Approximate values from a learned model for materials that may not exist

We ran ML-r2SCANh on Sr₂CaGd₄CrO₁₁ (P1) (remark: without LO-TO splitting) and found that its highest zone-center phonon frequency is 679 cm⁻¹.
When a neutral O vacancy in Ac2AuO2 (I4/mmm) (O-rich) is calculated with ML-r²SCAN, the formation energy is 6.18 eV.